Crystal; Method; Remark; Effective work function of the metal on the dielectric [eV]
silica/Sc₃Ti interface; ML-r2SCAN meta-GGA; "a learned potential made the glass; this method failed a lab check"; 3.34